Estimated by a model fitted to DFT

ML-r2SCAN+rVV10 predicts that the PtGe$_2$(110)/Co$_2$Al$_9$(001) interface has a separation work of 2.2 J/m².

ML-r2SCAN+rVV10 gives Cu(001) deposited on RhSi(110) (remark: this method has passed no lab check, and failed one on pairs that react) an ideal work of separation (W$_{sep}$) of 2.9 J/m².

ML-r2SCAN+rVV10 gives P4/mmm FePt(001) on I4/mmm MoSi2(001) a separation work of 4.7 J/m².

ML-r2SCAN+rVV10 gives the CoGa$_3$(001)/IrGe$_4$(10$\bar{1}$1) interface a separation work of 2.4 J/m².

ML-r2SCAN+rVV10 predicts that the ZrSi$_2$(010)/Ti$_2$AlN(0001) interface has a separation work of 5.3 J/m².

ML-r2SCAN+rVV10 gives Pm-3m NbO(100) on P-6m2 LiPd(10-10) a separation work of 3.4 J/m².

ML-r2SCAN+rVV10 gives the CrB$_4$(001)/MgF$_2$(101) interface (remark: this method failed a lab check: work of separation) a separation work of 1 J/m².

ML-r2SCAN+rVV10 predicts that the Ni$_3$Si(110)/Cu(111) interface has a separation work of 3.6 J/m².

ML-r2SCAN+rVV10 gives the Cu$_2$O(110)/PtS(101) interface a separation work of 1.4 J/m².

ML-r2SCAN+rVV10 predicts that the PtCoO$_2$(0001)/TiGe$_2$(111) interface has a separation work of 4.6 J/m².

ML-r2SCAN+rVV10 gives Fd-3m LuRh2(100) on Pnma NiSi(001) a separation work of 4.5 J/m².

ML-r2SCAN+rVV10 predicts that the HfIr$_3$(100)/TiAlN$_2$(001) [rock salt (100)] interface has a separation work of 4 J/m².

ML-r2SCAN+rVV10 predicts that Cu(001) deposited on Nb$_2$C(01$\bar{1}$1) (remark: this method has passed no lab check, and failed one on pairs that react) has an ideal work of separation (W$_{sep}$) of 3.3 J/m².

ML-r2SCAN+rVV10 predicts that Pm-3m TiTc(110) on I-42d CdSnAs2(110) (remark: this method failed a lab check: work of separation) has a separation work of 2.8 J/m².

ML-r2SCAN+rVV10 gives Pm-3m LaPb3(100) on P63/mmc Mg(10-11) a separation work of 1.2 J/m².

ML-r2SCAN+rVV10 predicts that the Cu(111)/HfH$_2$(101) interface has a separation work of 2.6 J/m².

ML-r2SCAN+rVV10 predicts that the IrGe(001)/YGe$_3$(010) interface has a separation work of 2.7 J/m².

ML-r2SCAN+rVV10 gives P4/mbm Mo3B2(201) on Fd-3m Fe3O4(110) a separation work of 3.4 J/m².

ML-r2SCAN+rVV10 gives the Au(100)/hexagonal CdS(10$\bar{1}$0) interface (remark: this method failed a lab check: work of separation) a separation work of 1 J/m².

ML-r2SCAN+rVV10 gives the MgAg(110)/AlGaN$_2$(010) [wurtzite (10-10)] interface (remark: this method failed a lab check: work of separation) a separation work of 1.7 J/m².

ML-r2SCAN+rVV10 predicts that the Cr$_2$AlC(0001)/Ni$_2$Ge(100) interface has a separation work of 4.1 J/m².

ML-r2SCAN+rVV10 predicts that the HfTe$_2$(0001)/SiC(111)A (F$\bar{4}$3m) interface (remark: this method failed a lab check: work of separation) has a separation work of 0.7 J/m².

ML-r2SCAN+rVV10 gives the PrH$_2$(111)/TiTe$_2$(0001) interface a separation work of 1.3 J/m².

ML-r2SCAN+rVV10 gives the LaPt$_2$(100)/BaAgP(10$\bar{1}$0) interface (remark: this method failed a lab check: work of separation) a separation work of 1.7 J/m².